{"compound": "YSeF", "space_group": "P4/nmm", "system": "interstitial F, in the growth that favours it most", "method": "ML-r²SCAN with HSE06 band edges", "remark": "further charges may be stable", "energy of formation for net charge +1 with the electron chemical potential at the VBM [eV]": 2.01}
{"compound": "YHf2Co2", "space_group": "I4/mmm, #139", "method": "ML-DFT-r2SCAN", "reflectivity for light of wavelength 550 nm [%]": 52.2}